amorphous Co62P22Mo16
functional: ML-r²SCAN
remark: a learned potential made the glass
formation energy per atom: -0.11 eV atom⁻¹

amorphous Ge34B19Te47
functional: ML-r2SCAN+rVV10
remark: a learned potential made the glass
formation energy per atom: 0.09 eV atom⁻¹

amorphous 62.4ZrO2-15.6La2O3-22HfO2 (mol%)
functional: ML-r2SCAN+rVV10
remark: a learned potential made the glass
formation energy per atom: -3.73 eV atom⁻¹

amorphous As19Se36S45
functional: ML-r2SCAN+rVV10
remark: a learned potential made the glass
formation energy per atom: 0.04 eV atom⁻¹

amorphous As22Sb33S34Te11
functional: ML-r2SCAN+rVV10
remark: a learned potential made the glass
formation energy per atom: -0.05 eV atom⁻¹

amorphous Co37W53Si10
functional: ML-r²SCAN
remark: a learned potential made the glass
formation energy per atom: 0.22 eV atom⁻¹

amorphous Bi46N22B32
functional: ML-r²SCAN
remark: a learned potential made the glass
formation energy per atom: -0.28 eV atom⁻¹

amorphous Co67Al28Hf5
functional: ML-r²SCAN
remark: a learned potential made the glass
formation energy per atom: -0.13 eV atom⁻¹

amorphous 72.6SiO2-14B2O3-13.4Y2O3 (mol%)
functional: ML-r2SCAN+rVV10
remark: a learned potential made the glass
formation energy per atom: -3.06 eV atom⁻¹

amorphous Nb86In14 oxide
functional: ML-r2SCAN+rVV10
remark: a learned potential made the glass
formation energy per atom: -2.74 eV atom⁻¹

amorphous Ca57Ni15Zr13B15
functional: ML-r²SCAN
remark: a learned potential made the glass
formation energy per atom: -0.01 eV atom⁻¹

amorphous Fe48Co34Al11Si7
functional: ML-r²SCAN
remark: a learned potential made the glass
formation energy per atom: -0.06 eV atom⁻¹

amorphous Ge27Te43Se30
functional: ML-r2SCAN+rVV10
remark: a learned potential made the glass
formation energy per atom: -0.05 eV atom⁻¹

amorphous Fe47Co28B25
functional: ML-r²SCAN
remark: a learned potential made the glass
formation energy per atom: -0.01 eV atom⁻¹

amorphous Zr65P16Co19
functional: ML-r²SCAN
remark: a learned potential made the glass
formation energy per atom: -0.49 eV atom⁻¹

amorphous Al65Si25B10 oxide
functional: ML-r2SCAN+rVV10
remark: a learned potential made the glass
formation energy per atom: -3.06 eV atom⁻¹

amorphous Cr55Y45 oxide
functional: ML-r2SCAN+rVV10
remark: a learned potential made the glass
formation energy per atom: -2.88 eV atom⁻¹

amorphous Sn68P20K12 oxide
functional: ML-r2SCAN+rVV10
remark: a learned potential made the glass
formation energy per atom: -1.91 eV atom⁻¹

amorphous Fe60Co16Ti12B12
functional: ML-r²SCAN
remark: a learned potential made the glass
formation energy per atom: 0.01 eV atom⁻¹

amorphous 93SiO2-3.7Al2O3-3.2P2O5 (mol%)
functional: ML-r2SCAN+rVV10
remark: a learned potential made the glass
formation energy per atom: -2.93 eV atom⁻¹

amorphous Ta70Al25Ga5 oxide
functional: ML-r2SCAN+rVV10
remark: a learned potential made the glass
formation energy per atom: -3.02 eV atom⁻¹

amorphous Sn17Ge68Te15
functional: ML-r2SCAN+rVV10
remark: a learned potential made the glass
formation energy per atom: 0.12 eV atom⁻¹

amorphous 60B2O3-40CaO (mol%)
functional: ML-r2SCAN+rVV10
remark: a learned potential made the glass
formation energy per atom: -2.78 eV atom⁻¹

amorphous Co46Fe35P19
functional: ML-r²SCAN
remark: a learned potential made the glass
formation energy per atom: -0.12 eV atom⁻¹

amorphous 48.4TiO2-41.8TeO2-7.1P2O5-2.7Bi2O3 (mol%)
functional: ML-r2SCAN+rVV10
remark: a learned potential made the glass
formation energy per atom: -2.26 eV atom⁻¹

amorphous 68.5ZnO-22.8SnO2-8.7Ga2O3 (mol%)
functional: ML-r2SCAN+rVV10
remark: a learned potential made the glass
formation energy per atom: -1.69 eV atom⁻¹

amorphous Si0.61Sr0.25Al0.14O1.243N0.292
functional: ML-r2SCAN+rVV10
remark: a learned potential made the glass
formation energy per atom: -2.74 eV atom⁻¹

amorphous As25In60Te15
functional: ML-r2SCAN+rVV10
remark: a learned potential made the glass
formation energy per atom: -0.16 eV atom⁻¹

amorphous Si83B11Al6 oxide
functional: ML-r2SCAN+rVV10
remark: a learned potential made the glass
formation energy per atom: -2.94 eV atom⁻¹

amorphous Zr0.55Al0.39Bi0.06O1.226N0.366
functional: ML-r2SCAN+rVV10
remark: a learned potential made the glass
formation energy per atom: -2.90 eV atom⁻¹

amorphous Zr76P19Ni5
functional: ML-r²SCAN
remark: a learned potential made the glass
formation energy per atom: -0.56 eV atom⁻¹

amorphous Fe76Ta12P12
functional: ML-r²SCAN
remark: a learned potential made the glass
formation energy per atom: -0.04 eV atom⁻¹